Estimates for ideal, clean interfaces

We ran ML-estimated r2SCAN+rVV10 on I4/mmm NbGa3(001) on P63/mmc Ho(10-10) and found that its work of separation (WoS) is 3.13 J m⁻².
We ran ML-estimated r2SCAN+rVV10 on a cubic nickel monoaluminide (111)/tetragonal copper gallium diselenide (110) junction (remark: this method failed a lab check: work of separation) and found that its work of separation (WoS) is 1.7 J m⁻².